Machine-learning estimates, not calculations

A Se atom occupying an O site paired with a W_Hf substitution in monoclinic HfO2 was studied in ML-predicted HSE06, where its complex binding energy with E_F at the host's own trapped hole's level equals -2.66 eV.
The Cd-on-La substitution as a nearest neighbour of the O_i defect in A-La2O3 was studied in surrogate HSE06 (remark: shallow levels aren't counted), where its E(+1/-1) − E_VBM equals 1.07 eV.